About these data: all values are estimated by a machine-learned model of the named method and are neither calculated nor measured. Some random noise has been added.

For a complex of a missing Ti atom and substitutional Mo on the Ti site in rutile TiO2, the pairing energy for neutral defects (isolated defects minus complex) at the surrogate HSE06 level of theory is about 2.4 eV.
Note on a complex of substitutional O on the Se site and Sn occupying one Mo site at nearest-neighbour separation in monolayer MoSe2: pair dissociation energy (energy needed to split the neutral pair into isolated neutral defects) with surrogate HSE06 is about 0.5 eV.
Using surrogate HSE06, we find that the Eb (neutral defects, energy cost of separating the pair) for the C–In complex (CN–InB) in boron nitride (BN) (F-43m, No. 216) is 0.6 eV.
Based on surrogate r²SCAN+rVV10, the relaxed separation energy per unit area for Ru(0001) on RuO2(110) with 3.4 atoms of N per square nanometre between them (remark: this method has passed no lab check, and failed one on pairs that react) is estimated at 1.45 J m-2.
Applied to a vacancy with one Mg on neighbouring lattice sites in diamond-cubic Ge (Fd-3m) with a single Na interstitial attached, surrogate HSE06 gives the interstitial binding energy (relative to the existing neutral cluster and a distant neutral interstitial, positive if bound) as about 1.84 eV.
Result for the Au(001)-on-C-terminated WC(0001) interface carrying a sheet density of 1.0e15 O atoms per cm² (remark: this method has passed no lab check, and failed one on pairs that react), surrogate r²SCAN+rVV10 level, relaxed separation work (lower of the values for leaving the impurity on the film or on the substrate): 0.6 J m-2.
The dopant segregation energy that surrogate r2SCAN assigns to a single N atom replacing Si at the boundary between Si(110) and a film of VSi2 (remark: an idealized interface) is about -2.8 eV.
With surrogate r²SCAN+rVV10, the film-substrate work of separation (including relaxation, with the impurity remaining on the surface where it is more stable) for the Ir(111)/B-terminated VB2(0001) interface after the addition of C at an areal density of 13.0 nm^-2 (remark: this method has passed no lab check, and failed one on pairs that react) is 3.1 J m-2.
The entry for the In_Si substitutional defect placed at the CaAl2-on-Si(001) interface (remark: an idealized interface) records the surrogate r2SCAN dopant segregation energy as -2.1 eV.
In surrogate r2SCAN, the work of separation after relaxation associated with polar orthorhombic hafnia-structured HfO2(210) coated with Pd(001), with 7.0e14 S atoms per square centimetre at the boundary (remark: not checked against measurements) is 0.47 J m-2.
The surrogate r²SCAN+rVV10 relaxed work of separation (impurity left on the energetically preferred surface) for NiAl(110) on LaAlO3(10-10) with a sheet density of 1.1e15 Cl atoms per cm² where the two meet (remark: this method failed a lab check: a work of adhesion's change between two substrates) is about 0.8 J m-2.
Next is the Ag(001)/Ru-terminated RuSi(111) interface after the addition of B at 6.0 atoms per nm² (remark: this method has passed no lab check, and failed one on pairs that react), where surrogate r²SCAN+rVV10 puts the relaxed work of separation (impurity left on the energetically preferred surface) at 2.5 J m-2.
The short answer is that the surrogate r²SCAN+rVV10 work of separation after relaxation for a film of In(101) on baddeleyite-structured HfO2(-111) with Zr impurities at 1.1e15 cm⁻² at the interface (remark: this method failed a lab check: a work of adhesion's change between two substrates) is 2.2 J m-2.
